These calculated values have been blurred a little, so none is exact

crystal  case  method  +2/+1 level below the conduction band minimum [eV]
α-Al2O3  La on Al's site next to interstitial O  approximate HSE06  7.31